Estimates only: a machine-learned model predicted what each named method would give, and no value below is a calculation or measurement. Some random noise has been added.

Surrogate DFT-HSE06 predicts the binding energy (positive if they attract) (between neutral defects) for a defect pair of the H interstitial and the Mo interstitial in zincblende AlAs (F-43m) to be 1.5 eV.
Checked the surrogate r2SCAN+rVV10 relaxed work of separation (cost per unit area of detaching the film, with the impurity on the more favourable face) for a film of Pd(001) on B-ended Mo$_{2}$B(001) (CuAl2 type) with F impurities at 3.3e14 cm⁻² at the interface (remark: this method has passed no lab check, and failed one on pairs that react) and got about 3.0 J/m^2.
The surrogate DFT-r2SCAN functional places the work of separation (relaxed separated slabs minus the joined interface, per unit area, with the impurity on its preferred side) for a layer of NiAl(110) on a substrate of N-ended TaN(11$\bar{2}$1) (ε-TaN structure) with O at 14.3 atoms per nm² sandwiched between them (remark: not checked against measurements) at 2.12 J/m^2.
Method: surrogate DFT-HSE06; property: binding energy (positive if they attract) (between neutral defects); structure: a pair made of an As dopant on a Si site and the Nb interstitial in 3C-carborundum (F-43m, no. 216); value: about 1.03 eV.
The binding energy (positive if they attract) (between neutral defects) that surrogate DFT-HSE06 assigns to a Br substitutional on As paired with a F substitutional on As in CuAu-I ordered InGaAs2 (P-4m2, atomically ordered alloy) is 1.0 eV.
In the surrogate DFT-HSE06 description of Si on Ga's site next to interstitial Cl in zinc-blende GaAs (F-43m), the binding energy (positive if they attract) (between neutral defects) is 0.9 eV.
Applied to Cu(001) bonded to ZrO2-ended BaZrO$_{3}$(001) (cubic perovskite type) with Ti at 1/2 monolayer coverage in between (remark: not checked against measurements), surrogate DFT-r2SCAN gives the relaxed work of adhesion as 2.3 J/m^2.
We consider the Sc(0001)/In$_{2}$O$_{3}$(110) (bixbyite structure) interface after the addition of C at 0.53 monolayer coverage (remark: this method failed a lab check: a work of adhesion's change between two substrates), for which the surrogate r2SCAN+rVV10 relaxed separation energy per unit area is 5.72 J/m^2.
The entry for the YRh$_{2}$/Si(001) interface with the Sb-on-Si substitution (remark: an idealized interface) records the surrogate DFT-r2SCAN segregation energy per atom (most stable interface position minus a position inside the semiconductor) as -0.5 eV.
For the film-substrate work of separation (including relaxation, with the impurity remaining on the surface where it is more stable) of the Ir(111)/MoB$_{2}$(10$\bar{1}$4) (rhombohedral MoB$_{2}$ type) boundary decorated with an amount of H equivalent to 0.42 ML (remark: not checked against measurements), surrogate DFT-r2SCAN yields 2.3 J/m^2.
The surrogate DFT-r2SCAN functional places the work of adhesion (energy per area to part the interface into relaxed surfaces, leaving the impurity where the energy is lower) for the Ir(001)/RuB$_{2}$(110) (ruthenium diboride type) stack with an amount of O equivalent to 3/4 ML between the layers (remark: not checked against measurements) at about 1.0 J/m^2.
The surrogate DFT-HSE06 value of the E_bind (positive = bound) for neutral pair from neutral constituents for a substitutional palladium impurity at the silicon site neighboring an interstitial nitrogen atom in 4H-silicon carbide is about 2.04 eV.
The binding energy (positive if they attract) (between neutral defects) obtained with surrogate DFT-HSE06 for a copper–hydrogen defect pair (Cu_i–H_i) in ZrSiO4 (zirconium orthosilicate) (I41/amd, #141) is 0.5 eV.
The surrogate DFT-HSE06 result for the binding energy Eb (neutral defects, energy cost of separating the pair) of the (Au(i) + Co(i)) complex in CuAu-I ordered InGaAs2 (ordered alloy structure) is about 0.68 eV.
Note that the surrogate DFT-r2SCAN interfacial work of separation for Ag(111) on InTaO$_{4}$(010) (wolframite type) with O at a coverage of 0.35 ML trapped beneath the film (remark: not checked against measurements) is 0.8 J/m^2.
Applied to cadmium on a lattice site paired with a ruthenium interstitial (Cd_Si–Ru_i) in diamond cubic Si, surrogate DFT-HSE06 gives the E_bind (energy cost of separating the pair) for neutral pair from neutral constituents as about 2.3 eV.
Within the surrogate DFT-HSE06 approximation, the Eb (energy released on pairing) for neutral defects for a nearest-neighbor Nb(i)–Y(Mo) pair in molybdenite (molybdenum disulfide) (P6_3/mmc) takes the value 2.1 eV.
Next is Mn at an interstitial site adjacent to Be at a substitutional site in Si-I, where surrogate DFT-HSE06 puts the binding energy of the complex for neutral defects (> 0 is attractive) at about 2.3 eV.
